Machine-learning estimates, not calculations

| formula | space group | system | method | result |
|---|---|---|---|---|
| 4H-SiC | - | O interstitial beside interstitial Na | ML-predicted HSE06 | association energy for Na_i(+1) + O_i(-2) → Na_i–O_i(-1) 1.44 eV |
| wurtzite GaN | - | extra Be atom between lattice sites in the first coordination shell of a single N interstitial | ML-predicted HSE06 | binding energy (positive if they attract) (Be_i(+2) + N_i(0) → Be_i–N_i(+2)) 1.01 eV |
| diamond-cubic Ge | - | O_i defect adjacent to an extra Li atom between lattice sites | estimated HSE06 | pair binding energy (Li_i(+1) + O_i(0) → Li_i–O_i(+1)) 0.38 eV |
| Si3N4 | P63/m | As migration by the interstitial mechanism, β-phase, charge 0 | ML-estimated r2SCAN | energy barrier for diffusion (excluding formation) 0.27 eV |